Estimates from a network trained on simulations for known or invented materials (not calculations)

ML-MS2 run on trigonal Y2Co5SnPt3 [#150] finished: net magnetic moment μ = 0.670 Bohr magnetons per atom